Estimated by a model fitted to DFT

{"formula": "hexagonal MoC (10-10)/tetragonal VNi3 (112) stack", "xc": "surrogate r2SCAN+rVV10", "work of separation (WoS) [J/m^2]": 5.47}
{"formula": "tetragonal YSi2 (001)/rhombohedral TlBiS2 (01-12) stack", "xc": "surrogate r2SCAN+rVV10", "remark": "this method failed a lab check: work of separation", "work of separation (WoS) [J/m^2]": 0.82}
{"formula": "Pm-3m HfRu(110) on I-42m Cu2HgGeS4(001)", "xc": "surrogate r2SCAN+rVV10", "remark": "this method failed a lab check: work of separation", "work of separation (WoS) [J/m^2]": 2.59}
{"formula": "Pt3Sn(111) on HfC(001) (rock salt structure)", "xc": "surrogate r2SCAN+rVV10", "remark": "this method has passed no lab check, and failed one on pairs that react", "interfacial cleavage energy [J/m^2]": 2.59}
{"formula": "C2/c Cu6Sn5(110) on Fm-3m NbN(100)", "xc": "surrogate r2SCAN+rVV10", "work of separation (WoS) [J/m^2]": 1.4}
{"formula": "hexagonal Re (10-10)/hexagonal Hf (10-11) stack", "xc": "surrogate r2SCAN+rVV10", "work of separation (WoS) [J/m^2]": 5.11}
{"formula": "Ta(110) on RuSi(110) (caesium chloride structure)", "xc": "surrogate r2SCAN+rVV10", "remark": "this method has passed no lab check, and failed one on pairs that react", "interfacial cleavage energy [J/m^2]": 4.56}
{"formula": "rutile-type IrO2 (100)/cubic ScPt (110) stack", "xc": "surrogate r2SCAN+rVV10", "work of separation (WoS) [J/m^2]": 4.8}